Throughout this document, values are a machine-learned model's estimates of what the named functional would produce, not calculations or measurements. Some random noise has been added.

Surrogate r2SCAN meta-GGA puts the segregation energy (negative when the best interface site is more stable than a site inside the semiconductor) for the TiAl3/Ge (111) heterointerface hosting interstitial hafnium (remark: an idealized interface) at -2.8 eV.
Applied to the phosphorus-on-Si substitution at the buried interface of SrSi-covered Si (110) (remark: an idealized interface), surrogate r2SCAN meta-GGA gives the dopant segregation energy (positive if the dopant prefers the semiconductor interior to every interface site) as -1.0 eV.
For V2C on Si (100) with one boron atom in an interstitial position at the interface (remark: an idealized interface), we find the surrogate r2SCAN meta-GGA dopant segregation energy (positive if the dopant prefers the semiconductor interior to every interface site) to be about -3.74 eV.
With exchange and correlation described by surrogate r2SCAN meta-GGA, the interfacial dopant segregation energy for interstitial scandium at the Si (110) face beneath a layer of Mo3Si (remark: an idealized interface) is about -2.46 eV.
Note on an interstitial platinum atom located at the Ge (100)/ScPt3 boundary (remark: an idealized interface): dopant segregation energy (best interface site relative to the semiconductor interior, negative if the interface is preferred) with surrogate r2SCAN meta-GGA is -1.3 eV.
As for a substitutional germanium atom at the plane of contact between Ir and Si (110) (remark: an idealized interface), the bulk-to-interface transfer energy (dopant energy at the best interface site minus that in the semiconductor) with surrogate r2SCAN meta-GGA comes out at about -0.1 eV.
Property: segregation energy (negative when the best interface site is more stable than a site inside the semiconductor); system: gallium substituting for Ge at the interface of Ge (111) with an overlayer of Na (bcc) (remark: an idealized interface); surrogate r2SCAN meta-GGA value: -0.4 eV.
In the surrogate r2SCAN meta-GGA description of the WNi4 (relaxed from COD 1523560)/Si (100) interface with vanadium at an interstitial site (remark: an idealized interface), the dopant segregation energy (positive if the dopant prefers the semiconductor interior to every interface site) is about -1.8 eV.
For substitutional boron on the Si site at the buried interface of ScAl3 (Cu3Au type)-covered Si (110) (remark: an idealized interface), the segregation energy (energy change on moving the dopant from inside the semiconductor to its most stable interface site) expected from surrogate r2SCAN meta-GGA is -1.1 eV.
This section concerns an interstitial ruthenium atom located at the Ge (110)/NbGe2 boundary (remark: an idealized interface), whose dopant segregation energy in surrogate r2SCAN meta-GGA is about -3.1 eV.
If you need the best-site segregation energy (interface minus semiconductor interior) for selenium on the Si sublattice at the interface of Ga (α-gallium) on Si (111) (remark: an idealized interface), surrogate r2SCAN meta-GGA gives -1.94 eV.
The surrogate r2SCAN meta-GGA interface segregation energy (lowest-energy interface site minus semiconductor bulk site) for the Al_Si substitutional defect at the boundary between SiGe (110) and a film of GdSi (remark: an idealized interface) is 0.0 eV.
Entry for selenium substituting for Ge located at the Ge (110)/TaPd2 (relaxed from COD 1523675) boundary (remark: an idealized interface): surrogate r2SCAN meta-GGA interfacial segregation energy (energy at the preferred interface site, taking the semiconductor interior as zero) = -1.9 eV.
Going by surrogate r2SCAN meta-GGA, the best-site segregation energy (interface minus semiconductor interior) for an interstitial sulfur atom at the junction of Al and SiGe (110) (remark: an idealized interface) should be about -1.69 eV.
With surrogate r2SCAN meta-GGA, the interface segregation energy (referenced to the dopant inside the semiconductor, negative if the best interface site attracts it) for the Ni (fcc)/Si (100) heterointerface hosting zinc occupying one Si site (remark: an idealized interface) is -2.07 eV.
Surrogate r2SCAN meta-GGA interfacial dopant segregation energy for bismuth occupying one Ge site sitting between the ZrN film and the Ge (100) surface (remark: an idealized interface): -1.64 eV.
For the CaSi/Ge (110) heterointerface hosting the Ni_i defect (remark: an idealized interface), we find the surrogate r2SCAN meta-GGA segregation energy (energy change on moving the dopant from inside the semiconductor to its most stable interface site) to be -0.88 eV.
For the segregation energy (dopant energy at the best interface site minus that inside the semiconductor) of the boron interstitial at the buried interface of VSi2-covered Si (110) (remark: an idealized interface), surrogate r2SCAN meta-GGA yields -3.28 eV.
